Properties predicted by machine learning for possibly hypothetical materials

ML-r2SCAN run on CuIrO6V (#5) finished: 44 component of the elastic stiffness tensor in Voigt notation = 57 GPa
ML-r2SCAN shifted to the HSE06 gap run on BHO5U (#14) finished: long-wavelength refractive index = 1.9
ML-r2SCAN run on WPd4Al3 (I4/mmm) finished: ρ0λ product = 14 ×10⁻¹⁶ Ω m²
ML-r2SCAN+U+rVV10 run on Cl12Mn5Zn (#12) finished: CB1–CB2 separation within the CBM spin channel = 0.2 eV
ML-r2SCAN run on Pt5Ag7 (C2/m) finished: ε″ (interband, 2 eV) = 16
ML-r2SCAN run on Al4CLi8N3 (#123) finished: bulk-to-shear modulus ratio = 1.15
ML-r2SCAN run on YZr6Ta15Al9Cu (F-43m) finished: rms electron group velocity at EF = 1.6 ×10⁵ m/s
ML-r2SCAN+rVV10 run on amorphous Si72Sr19La9 oxynitride with 69% N (remark: a learned potential made the glass) finished: average coordination number of the cations = 4.8
ML-r2SCAN run on Sc3ZnAlS7 (P1), at 300 K finished: κ_lat = 2.4 W/m·K
ML-r2SCAN run on Ag12Si7Zr2 (#147) finished: ε″ (interband, 0.75 eV) = 47
ML-r2SCAN + SOC run on B18H14N2 (#14) finished: energy separation of the spin-split conduction bands = 0 meV
ML-r2SCAN run on Al8Ga5O4 (#65), neutral gallium monovacancy, under gallium-rich conditions finished: unrelaxed defect formation energy = 1.2 eV
ML-r2SCAN run on Ir7RhZn16Zr2 (#6) finished: net spin moment = 0.00 μ_B/atom
ML-r2SCAN run on Au4Cu26Er4Mg3 (#5) finished: minimum plasma frequency = 3.5 eV
ML-r2SCAN run on BO3Tb (#185), T = 300 K finished: four-phonon scattering as a percentage of all scattering of heat-carrying phonons = 4.6
ML-r2SCAN run on Al5Ni7ReRu4V (#164) finished: 13 component of the elastic stiffness tensor in Voigt notation = 135 GPa